Surrogate-model predictions

According to estimated r2SCAN+rVV10, I4/mcm V5Si3(101) on Pmmn TaNi3(100) has a work of separation of 4.91 J/m2.